formula	symmetry	case	method	result
single-layer HfSe2 on a VTe2 electrode	-	-	ML-r2SCAN+rVV10	unrelaxed work of separation 0.27 J/m²
Hf4MoN2	I4/mmm	(110) facet	ML-r2SCAN meta-GGA	work function 3.66 eV